{"compound": "amorphous Ni71Ta29 oxide", "method": "ML-r2SCAN with HSE06's shift", "remark": "a learned potential made the glass; this method failed a lab check", "predicted Tauc gap [eV]": 4.4}